A fitted model's guesses for real and hypothetical materials (not first-principles results)

| Formula | Method | Remark | Static dielectric constant ε0 |
|---|---|---|---|
| melt-quenched amorphous Se-Te-Ga (25 at.% Te and 20 at.% Ga, balance Se) | ML-r2SCAN | a learned potential made the glass | 19.3 |
| melt-quenched amorphous hafnium barium aluminum yttrium oxide (Ba/(Hf+Ba+Al+Y) = 0.32, Al/(Hf+Ba+Al+Y) = 0.21, Y/(Hf+Ba+Al+Y) = 0.11) | ML-r2SCAN | a learned potential made the glass | 14.5 |
| melt-quenched amorphous bismuth tin silicon oxide (Sn/(Bi+Sn+Si) = 0.46, Si/(Bi+Sn+Si) = 0.08) | ML-r2SCAN | a learned potential made the glass | 19.2 |
| melt-quenched amorphous aluminum silicon hafnium oxide (Al0.85Si0.09Hf0.06O1.575) | ML-r2SCAN | a learned potential made the glass | 8.7 |
| melt-quenched amorphous P-H (8 at.% H, balance P, ρ = 2.281 g/cm³) | ML-r2SCAN | a learned potential made the glass | 14.7 |
| melt-quenched amorphous niobium hafnium titanium germanium oxide (Hf/(Nb+Hf+Ti+Ge) = 0.29, Ti/(Nb+Hf+Ti+Ge) = 0.17, Ge/(Nb+Hf+Ti+Ge) = 0.16) | ML-r2SCAN | a learned potential made the glass | 18.2 |
| melt-quenched amorphous aluminum zirconium titanium oxide (Al0.84Zr0.11Ti0.05O1.58) | ML-r2SCAN | a learned potential made the glass | 10.7 |
| melt-quenched amorphous Al-La-O (cation ratio Al:La = 89:11) | ML-r2SCAN | a learned potential made the glass | 10.5 |
| melt-quenched amorphous aluminum silicon lead oxide (Si/(Al+Si+Pb) = 0.34, Pb/(Al+Si+Pb) = 0.18) | ML-r2SCAN | a learned potential made the glass | 8.2 |
| melt-quenched amorphous tantalum aluminum hafnium oxide (Al/(Ta+Al+Hf) = 0.38, Hf/(Ta+Al+Hf) = 0.06) | ML-r2SCAN | a learned potential made the glass | 13.6 |
| melt-quenched amorphous hafnium zirconium lanthanum strontium oxide (Zr/(Hf+Zr+La+Sr) = 0.3, La/(Hf+Zr+La+Sr) = 0.23, Sr/(Hf+Zr+La+Sr) = 0.11) | ML-r2SCAN | a learned potential made the glass | 20.9 |
| melt-quenched amorphous aluminum magnesium potassium oxide (Al0.78Mg0.15K0.07O1.355) | ML-r2SCAN | a learned potential made the glass | 8.2 |